These calculated values have been blurred a little, so none is exact

Formula, System, Theory, Binding energy of the 0 complex [eV]
4H-SiC, S on C's site next to S on C's site, approximate HSE06, -0.15